Surrogate-model predictions for known or invented materials:

With ML-r2SCAN+U, we obtain for orthorhombic Ca2La4CuPtO10 (No. 65) (remark: without LO-TO splitting) a top optical phonon of 657 cm⁻¹.
With ML-r2SCAN with HSE06's shift, we obtain for a-(Ta2O5)0.478(Ga2O3)0.292(ZrO2)0.23 (remark: a learned potential made the glass; this method failed a lab check) a predicted Tauc gap of 4.86 eV.
Calculations on tetragonal Ca2AlTaN4 (No. 82) with ML-hybrid DFT (HSE06) yield a static permittivity of 12.0.
With ML-DFT (r2SCAN), we obtain for RhTaO4 (P2) a mean lattice thermal conductivity with one isotope of each element at 300 K by the Boltzmann equation in r2SCAN of 15.5 W/(m K).
With ML-r2SCAN+rVV10, we obtain for a film of Ag2BaGeS4(001) on ScAlN2(100) [wurtzite (11-20)], lattice match 2 (remark: this method failed a lab check) a work of separation of 1.01 J/m².
Calculations on a-Ag4As40Se56 with ML-r2SCAN with HSE06's shift (remark: a learned potential made the glass; this method failed a lab check) yield a predicted Tauc gap of 1.36 eV.
With ML-RPBE, we obtain for the (11-20) facet of hexagonal La2Ni4AlSi3 (No. 187) an adsorption energy of O by RPBE of -1.80 eV.
With ML-r2SCAN+rVV10, we obtain for a film of NbGa3(101) on InAs(100), lattice match 3 (remark: this method failed a lab check) a work of separation of 2.08 J/m².
Calculations on I-42d CuGaSe2(110) on P4/nmm LaCuOSe(100) with ML-r2SCAN+rVV10 with HSE06 band edges yield a valence offset (film less substrate) of -0.02 eV.
Calculations on the (0001) facet of trigonal Sr3Bi24ThTe24S4 (No. 147) with an ML model of the study of adsorption in HSE06+D4 (starting from r2SCAN's structures) yield an adsorption energy of NH3 by HSE06+D4 of -0.99 eV.
With ML-DFT (r2SCAN), we obtain for a-W0.93Zr0.07O0.724N1.47 (remark: a learned potential made the glass) a static dielectric constant of 20.1.
With ML-DFT (r2SCAN), we obtain for spinel Y2MgSe4 (remark: without LO-TO splitting) a top optical phonon of 268 cm⁻¹.